# Learned estimates of DFT results (not calculations)

1. rhombohedral La₄Ge₃S₁₂ (space group #161), (112̄0) face: ML-r²SCAN surface energy γ 0.55 J m-2